Estimates, from a fitted model

ML-estimated bulk modulus [GPa]:
Br11 Ti5: 16.6
Bi<sub>1.2</sub>Sb<sub>0.8</sub>Te<sub>3</sub>: 37.8
Ba1 K1 O2: 49.8
Ag3 Al2 Na1 O6: 120
As1 La1 Mn1 O8 Sr3: 110
K4 Li2 O13 Se3 Zn1: 36.2
Ce1 Ir2 O6: 215
GaH9C3PSCl3: 8.9